Properties predicted by machine learning for possibly hypothetical materials (not simulated directly)

ML-r2SCAN run on La6Ir3In (P21/m), (100) surface finished: surface energy γ = 0.67 J m⁻²